| Crystal | Space group | Case | Functional | Remark | Result |
|---|---|---|---|---|---|
| CuNbO3 | R-3c | (01-15) surface | an ML model of the study of adsorption in HSE06 (starting from r2SCAN's structures) | - | adsorption energy of CO by HSE06 -0.82 eV |
| CaZr2O5 | P21/c | (010) surface | ML-r2SCAN | - | ionization energy 6.42 eV |
| amorphous Mg66Ta34 oxynitride with 26% N | - | - | ML-r2SCAN+rVV10 | a learned potential made the glass | Young's modulus 129 GPa |
| tetragonal InZn<sub>2</sub>AgTe<sub>4</sub> | I-42m, no. 121 | Mg replacing Ag | ML-r2SCAN with HSE06 band edges | further charges may be stable | transition level above valence band (+1/0) 1.53 eV |
| In<sub>0.875</sub>Ga<sub>0.125</sub>As/In<sub>0.375</sub>Al<sub>0.625</sub>As heterostructure, strained to InP (001) | - | - | ML-HSE06+SOC | this method failed a lab check | electron barrier from the first layer into the second 0.85 eV |
| monoclinic RbEuW<sub>2</sub>O<sub>8</sub> | C2/c, no. 15 | - | ML-r2SCAN | - | hole mass 9.2 m_e |
| tetragonal ZnCrO<sub>4</sub> (zinc chromate) | I4<sub>1</sub>/amd, no. 141 | - | ML-HSE06 | without LO-TO splitting | top optical phonon 1017 cm-1 |
| Rh(001) on top of ZrO<sub>2</sub>(−111) (baddeleyite type) | - | - | ML-r2SCAN+rVV10 | this method failed a lab check | work of separation 1.65 J/m² |
| rhombohedral Sn<sub>3</sub>ON | R3c, no. 161 | neutral N monovacancy, nitrogen-rich environment | ML-r2SCAN | - | defect formation energy 1.12 eV |
| crystalline Zr<sub>3</sub>TaC<sub>4</sub> electrode on HfO<sub>2</sub> | - | - | ML-r2SCAN | a learned potential made the glass; this method failed a lab check | effective work function 4.14 eV |
| monoclinic BaS<sub>2</sub> (barium disulfide) | C2/c, no. 15 | N replacing S | ML-HSE06 | further charges may be stable | transition level above valence band (+1/0) 1.01 eV |
| Au(110)/antimonene monolayer | - | - | ML-r2SCAN+rVV10 with HSE06 band edges | this method failed a lab check | electron barrier 0.73 eV |
| tetragonal AlMnAs<sub>2</sub> | I-42d, no. 122 | (001) surface | ML-r2SCAN | - | work function 5.37 eV |
| orthorhombic Hf<sub>2</sub>Al<sub>2</sub>Ba<sub>2</sub>O<sub>9</sub> | Pbcn, no. 60 | (001) surface | ML-r2SCAN | - | adsorption energy of F by r2SCAN 0.40 eV |
| monoclinic Al<sub>2</sub>Ag<sub>2</sub>TeSe<sub>3</sub> | C2, no. 5 | - | ML-HSE06 | - | static permittivity 8.4 |
| glassy Zr<sub>22.5</sub>K<sub>11</sub>P<sub>4.6</sub>O<sub>61.9</sub> | - | - | ML-r2SCAN+rVV10 | a learned potential made the glass | formation energy -3.25 eV/atom |
| Y(0001)/MoS<sub>2</sub> monolayer | - | - | ML-r2SCAN+rVV10 | - | unrelaxed work of separation 2.11 J/m² |
| crystalline Ir<sub>3</sub>Zn electrode on Al<sub>2</sub>O<sub>3</sub> | - | - | ML-r2SCAN | a learned potential made the glass | unrelaxed work of separation 1.26 J/m² |
| tetragonal Ir<sub>3</sub>Si(001) deposited on orthorhombic NaMgF<sub>3</sub>(010) | - | - | ML-r2SCAN+rVV10 with HSE06 band edges | this method failed a lab check | electron barrier 4.05 eV |
| MgCuSiO4 | Pc | (010) surface | ML-r2SCAN | - | ionization energy 6.03 eV |
| CaCd2Br6 | P42/mnm | - | ML-HSE06 | - | estimated band gap 3.72 eV |
| monoclinic ZrAg<sub>2</sub>Tl<sub>2</sub>S<sub>4</sub> | Pm, no. 6 | temperature: 300 | ML-r2SCAN+rVV10 | - | mean lattice thermal conductivity with one isotope of each element at 300 K by the Boltzmann equation in r2SCAN 0.46 W/(m K) |
| amorphous Al53Sr27Cs20 oxide | - | - | ML-r2SCAN+rVV10 | a learned potential made the glass | formation energy -3.09 eV/atom |
| triclinic NiAg<sub>4</sub>F<sub>7</sub> | P-1, no. 2 | - | ML-HSE06 | - | estimated band gap 0.19 eV |
| tetragonal CoFe<sub>3</sub>TbLiC | P4/nmm, no. 129 | - | ML-r2SCAN | - | bulk modulus 106 GPa |
| film of tetragonal Ba<sub>4</sub>As<sub>2</sub>O(001) on cubic ZnS(111)A | - | - | ML-r2SCAN+rVV10 | this method failed a lab check | work of separation 1.07 J/m² |
| tetragonal Ca<sub>2</sub>Si<sub>3</sub>S<sub>8</sub> | I4mm, no. 107 | - | ML-HSE06 | - | electronic permittivity 4.26 |
| cubic Rb<sub>2</sub>TeCl<sub>6</sub>(100) on a trigonal BaSb<sub>2</sub>O<sub>6</sub>(11-20) substrate | - | - | ML-r2SCAN+rVV10 with HSE06 band edges | - | valence offset (film less substrate) 1.67 eV |
| V13Co3 | Amm2 | (010) surface | ML-r2SCAN | - | surface energy 2.74 J/m2 |
| rhombohedral Mg<sub>2</sub>SeBr<sub>2</sub> | R-3m, no. 166 | - | ML-r2SCAN+rVV10 | without LO-TO splitting | top optical phonon 320 cm-1 |
| rhombohedral Bi (bismuth) | R-3m, no. 166 | dilute limit of Ir doping | ML-r2SCAN+rVV10 | - | heat of solution from its element 1.92 eV |
| film of hexagonal TaB<sub>2</sub>(0001) on hexagonal ZnO(10-10) | - | - | ML-r2SCAN+rVV10 | this method failed a lab check | work of separation 2.90 J/m² |